Output of a DFT surrogate:

| Formula | Functional | Remark | Work of separation W_sep [J/m^2] |
|---|---|---|---|
| Sm2O2S (0001) grown on Rh (110), fit 2 | ML-r²SCAN+rVV10 | this method failed a lab check | 1.98 |
| Pnma NiSi(011) on Pnma BaCu2Se2(100) | ML-r²SCAN+rVV10 | this method failed a lab check | 1.91 |
| NdGa2 (0001) grown on TlBiS2 (0001) | ML-r²SCAN+rVV10 | this method failed a lab check | 2.07 |
| LuRh2 (111) grown on MgO (100) | ML-r²SCAN+rVV10 | this method failed a lab check | 1.34 |
| Fddd TiGe2(111) on Pm-3m KZnF3(110) | ML-r²SCAN+rVV10 | this method failed a lab check | 0.54 |
| SrF2 (111) grown on A15 Mo (110) | ML-r²SCAN+rVV10 | this method failed a lab check | 0.92 |
| R-3m YOF(0001) on F-43m CdSe(110) | ML-r²SCAN+rVV10 | this method failed a lab check | 0.31 |
| IrO2 (110) grown on LaOS (201) | ML-r²SCAN+rVV10 | this method failed a lab check | 1.93 |
| P-3m1 PtTe2(0001) on Pm-3m KZnF3(110) | ML-r²SCAN+rVV10 | this method failed a lab check | 0.27 |
| P42/nmc HgI2(001) on P63/mmc AuSn(0001) | ML-r²SCAN+rVV10 | this method failed a lab check | 0.54 |
| P4/nmm CaHBr(001) on R-3m KPrTe2(10-14) | ML-r²SCAN+rVV10 | this method failed a lab check | 0.26 |
| orthorhombic SrZrO3 (010) grown on Hg2SiO4 (001) (Imma) [spinel (100)] | ML-r²SCAN+rVV10 | this method failed a lab check | 1.57 |
| ScSe (100) grown on InF3 (01-12) | ML-r²SCAN+rVV10 | this method failed a lab check | 1.94 |
| P-3m1 Pr2O3(0001) on P2/c GdTaO4(001) | ML-r²SCAN+rVV10 | this method failed a lab check | 1.93 |
| Li2Se (111) grown on FePt (101) | ML-r²SCAN+rVV10 | this method failed a lab check | 1.03 |
| rock-salt NbN (100) grown on RuS2 (100) | ML-r²SCAN+rVV10 | this method failed a lab check | 1.68 |
| Ti2GaC (0001) grown on Ag3PSe4 (010) | ML-r²SCAN+rVV10 | this method failed a lab check | 3.51 |
| NbAs (101) grown on SrSe (100) | ML-r²SCAN+rVV10 | this method failed a lab check | 0.87 |
| ZnSnP2 (110) grown on HoS (100) | ML-r²SCAN+rVV10 | this method failed a lab check | 1.53 |
| BaMg2P2 (0001) grown on rhombohedral Al2O3 (01-12) | ML-r²SCAN+rVV10 | this method failed a lab check | 1.16 |
| Pnma GeS(100) on Pm-3m ScF3(110) | ML-r²SCAN+rVV10 | this method failed a lab check | 0.20 |
| rhombohedral MoS2 (0001) grown on NbO2 (101) | ML-r²SCAN+rVV10 | this method failed a lab check | 0.51 |
| MgBr2 (0001) grown on RbYS2 (10-11) | ML-r²SCAN+rVV10 | this method failed a lab check | 0.13 |
| P6/mmm LaCu2(0001) on I-42d AgInSe2(110) | ML-r²SCAN+rVV10 | this method failed a lab check | 1.88 |